Task: estimate the ML-r²SCAN+rVV10 with HSE06 band edges result for the Mo(110)/InSe monolayer contact (remark: this method failed a lab check).
Answer: n-type barrier height 1.00 eV

Q: What does ML-r²SCAN+rVV10 with HSE06 band edges give for monolayer h-BN on HfTe2 (remark: this method failed a lab check)?
A: The n-type barrier height is 3.75 eV.